Estimates only: a machine-learned model predicted what each named method would give, and no value below is a calculation or measurement. Some random noise has been added.

Next is the Ag(111)/rock salt-type TiN(110) interface with 11.2 atoms of Cl per square nanometre (remark: this method has passed no lab check, and failed one on pairs that react), where estimated r²SCAN+rVV10 puts the impurity-modified work of separation at 1.5 J m-2.
Within estimated r²SCAN+rVV10, the relaxed separation work for Ir(111) on Si3N4(0001) (α-silicon nitride type) with 7.7 atoms of H per square nanometre where the two meet (remark: this method failed its lab check) comes to about 1.1 J m-2.
Using estimated r²SCAN+rVV10, we find that the work of separation after relaxation for the Fe(110)/Sn-ended 211 MAX-type Zr2SnC(0001) interface after the addition of O at a coverage of 2/3 ML (remark: this method has passed no lab check, and failed one on pairs that react) is about 0.8 J m-2.
For a system consisting of andalusite-type Al2SiO5(101) covered first with 13.3 atoms of F per square nanometre and then with Pt(111) (remark: this method failed a lab check: a work of adhesion's change between two substrates), the estimated r²SCAN+rVV10 relaxed work of adhesion is about 0.91 J m-2.
The film-substrate work of separation (including relaxation, with the impurity remaining on the surface where it is more stable) obtained with estimated r²SCAN+rVV10 for Os(0001) bonded to B-ended aluminium diboride-type NbB2(0001) with F at a coverage of 0.22 ML in between (remark: this method has passed no lab check, and failed one on pairs that react) is 1.37 J m-2.
For Tl(0001) on SiO2(001) (α-cristobalite type) with F at a coverage of 0.83 ML between them (remark: this method failed a lab check: a work of adhesion's change between two substrates), we find the estimated r²SCAN+rVV10 relaxed separation work to be about 1.59 J m-2.
Estimated r²SCAN+rVV10 predicts the interfacial work of separation for a layer of NiAl(110) on a substrate of rock salt-type TiC(110) with S at an areal density of 13.9 nm^-2 sandwiched between them (remark: this method has passed no lab check, and failed one on pairs that react) to be about 1.8 J m-2.
The table lists the estimated DFT-r2SCAN work of separation for the Sn(100)/MnP-type PtSi(111) interface after the addition of N at 4.5 atoms per nm² (remark: not checked against measurements) as 1.4 J m-2.
Question: For the W(110)/andalusite-type Al2SiO5(001) boundary decorated with a sheet density of 8.2e14 Si atoms per cm² (remark: not checked against measurements), what is the relaxed work of separation (cost per unit area of detaching the film, with the impurity on the more favourable face) in estimated DFT-r2SCAN? Answer: 0.8 J m-2.
The estimated DFT-r2SCAN number for the relaxed separation work of the interface between Rh(111) and FeSi-type CoSi(001) containing 5.2e14 Al atoms per square centimetre (remark: not checked against measurements) is 2.7 J m-2.
Here the relaxed film-substrate work of separation for the interface between Pd(111) and A-type sesquioxide-type La2O3(0001) containing S at an areal density of 13.1 nm^-2 (remark: this method failed a lab check: a work of adhesion's change between two substrates) is given by estimated r²SCAN+rVV10 as about 0.65 J m-2.
